ML-r2SCAN meta-GGA predicts that Ca3Cu2Pd4 (C2/m) has a spin polarisation at the Fermi level of -1 %.